{"compound": "crystalline IrPt gate on amorphous Al₂O₃, interfacial oxygen 2 nm⁻²", "method": "ML-r2SCAN meta-GGA", "remark": "a learned potential made the glass; this method failed a lab check", "effective work function [eV]": 5.81}
{"compound": "RbIrS₂", "space_group": "#166", "method": "ML-r2SCAN+rVV10", "electron band mass [mₑ]": 0.44}
{"compound": "Ti", "space_group": "#194", "system": "nickel dissolved at low concentration", "method": "ML-r2SCAN meta-GGA", "solution energy relative to the elemental solute [eV]": 0.26}
{"compound": "monolayer Bi2Se3 on As(01-12)", "method": "ML-r2SCAN+rVV10", "unrelaxed interfacial cleavage energy [J/m²]": 0.33}
{"compound": "(001)-oriented RhCuAl₂ surface", "space_group": "#67", "method": "ML-r2SCAN meta-GGA", "work function Φ [eV]": 4.55}
{"compound": "BaMnP₂O₇", "space_group": "#2", "system": "calculated at 300 K", "method": "ML-r2SCAN+U", "κL (isotopically pure) [W m-1 K-1]": 1.45}
{"compound": "LaAl₀.₂₅Y₀.₇₅O₃/La₀.₅Bi₀.₅In₀.₅Y₀.₅O₃ heterojunction on KTa₀.₂₅Nb₀.₇₅O₃(001)", "method": "an ML model of a dielectric-dependent hybrid + SOC", "remark": "this method failed a lab check", "conduction-band edge of La₀.₅Bi₀.₅In₀.₅Y₀.₅O₃ above that of LaAl₀.₂₅Y₀.₇₅O₃ [eV]": -1.80}
{"compound": "amorphous zinc tin germanium oxide (Sn/(Zn+Sn+Ge) = 0.45, Ge/(Zn+Sn+Ge) = 0.05)", "method": "ML-r2SCAN+rVV10", "remark": "a learned potential made the glass", "dens. [g/cc]": 6.13}
{"compound": "ScSi₃C₃", "space_group": "#12", "method": "ML-r2SCAN meta-GGA", "electron-phonon resistivity at 300 K [micro-ohm cm]": 28.7}
{"compound": "Ca₄Th₂Sn₃O₁₃", "space_group": "#2", "method": "ML-HSE06 with spin-orbit coupling", "estimated energy band gap [eV]": 2.87}
{"compound": "Ca₈Pd₂Au", "space_group": "#8", "method": "ML-r2SCAN meta-GGA", "Drude plasma frequency [eV]": 2.52}
{"compound": "(010)-oriented Na₃Sb₂S₃ surface", "space_group": "#59", "method": "ML-r2SCAN meta-GGA", "surface energy γ [J/m²]": 0.21}